Machine-learning estimates, not calculations

At the surrogate r²SCAN+rVV10 level, Pd(110)/BaH2(001) (remark: this method failed a lab check: work of separation) shows an ideal work of separation of 2.41 J/m2.
According to surrogate r²SCAN+rVV10, Pd3Te2(110)/α-W(111) has an ideal work of separation of 3.85 J/m2.